Output of a DFT surrogate for known or invented materials (not first-principles results).

We ran ML-G0W0 with spin-orbit coupling on Hf1 N4 Po2 Zr3 (Pnma, orthorhombic) and found that its estimated energy band gap is 1.02 eV.
We ran ML-RPBE on the (10-10) surface of Pt3Sn (P63/mmc) and found that its H adsorption energy (RPBE) is -0.43 eV.
We ran ML-r2SCAN with HSE06's shift on a-Hf32.2Mg1.7O66.1 (remark: a learned potential made the glass; this method failed a lab check) and found that its estimated Tauc band gap is 5.48 eV.
We ran ML-r2SCAN+rVV10 on Cs2 H5 Tl1 (I4mm, tetragonal) and found that its me* is 0.60 m₀.
When La0.5Bi0.5GaO3/SrTiO3 on Sr0.5Ca0.5HfO3(001) is calculated with an ML model of a dielectric-dependent hybrid + SOC (remark: this method failed a lab check), the valence band offset ΔEv (positive if lower in SrTiO3) is 0.18 eV.
We ran ML-r2SCAN+rVV10 on Rb4 Sb2 Sr1 (R-3m, rhombohedral) and found that its heat of formation is -0.69 eV per atom.
When the (105) surface of AgNaAl2Se4 (I-42m) is calculated with ML-r2SCAN meta-GGA, the γ_surf is 0.39 J m⁻².
When Ba1 Cl4 Cu1 Rb1 (P21/m, monoclinic) is calculated with ML-r2SCAN+rVV10, the estimated energy band gap is 3.08 eV.
We ran ML-r2SCAN with HSE06's shift on amorphous As13Te43Se44 (remark: a learned potential made the glass; this method failed a lab check) and found that its estimated Tauc band gap is 0.81 eV.
When amorphous Si58Hf33Al9 oxide is calculated with ML-r2SCAN with HSE06's shift (remark: a learned potential made the glass; this method failed a lab check), the estimated Tauc band gap is 6.16 eV.
When the As(0001)–α-In2Se3 monolayer (octahedral In down) interface is calculated with ML-r2SCAN+rVV10 with HSE06 band edges (remark: this method failed a lab check), the φBn is -0.32 eV.
We ran ML-r2SCAN+rVV10 with HSE06 band edges on WN(0001)/BiGaO3(001) (remark: this method failed a lab check) and found that its φBn is 0.99 eV.
We ran ML-r2SCAN meta-GGA on the (102) surface of In2Bi3S7 (P21/m) (from the bulk band edges) and found that its valence band maximum below the vacuum level is 5.11 eV.
When a-Al–O–N (49.2 at.% Al, 5.1 at.% O and 45.8 at.% N) is calculated with ML-r2SCAN+rVV10 (remark: a learned potential made the glass), the density is 3.08 g/cc.
When the Zn(10-10)–HfS2 monolayer interface is calculated with ML-r2SCAN+rVV10 with HSE06 band edges (remark: this method failed a lab check), the φBn is 0.29 eV.
We ran ML-r2SCAN meta-GGA on Na2 S9 Sb12 Y19 (P-4b2, tetragonal) and found that its bulk modulus K is 69 GPa.
When P vacancy in Zn2P2S6 (C2/m) is calculated with ML-HSE06 hybrid DFT (remark: further charges may be stable), the acceptor ionization energy (0/-) is 1.91 eV.
When Si1 Te3 Tl1 Zn1 (P4cc, tetragonal) is calculated with ML-HSE06 hybrid DFT, the estimated energy band gap is 1.50 eV.
We ran ML-r2SCAN+rVV10 on Bi5 In2 Ni3 (P21/m, monoclinic) and found that its plasma frequency ωp is 3.56 eV.
When Sb on Al's site in AgCdAlTe3 (Cm) is calculated with ML-r2SCAN+rVV10 with HSE06 band edges (remark: further charges may be stable), the charge-state transition level (+/0) referenced to the VBM is 0.21 eV.
When the (001) C2 N1 Nb1 Y2 surface (Immm, orthorhombic) is calculated with ML-r2SCAN meta-GGA, the E_vac − EF is 2.67 eV.
We ran ML-r2SCAN meta-GGA on Mn and Pd on each other's sites in Mn3PdZn (Pm-3m) (charge: 0) and found that its site-exchange energy for two neighboring atoms is 0.45 eV.
We ran ML-r2SCAN+rVV10 with HSE06 band edges on the orthorhombic perovskite BaTiO3(100)/InAs(110) heterojunction and found that its valence band offset ΔEv (positive if lower in InAs) is -2.54 eV.
We ran ML-r2SCAN meta-GGA on the (116) Cu1 Mn2 Sn2 surface (I4/mmm, tetragonal) and found that its E_vac − EF is 4.30 eV.